Estimated by a model fitted to DFT

| crystal | functional | remark | work of separation per unit area [J/m²] |
|---|---|---|---|
| cubic Laves phase NdMg$_2$(110)/cubic RuTe$_2$(110) interface | ML-estimated r2SCAN+rVV10 | this method failed a lab check: work of separation | 2.33 |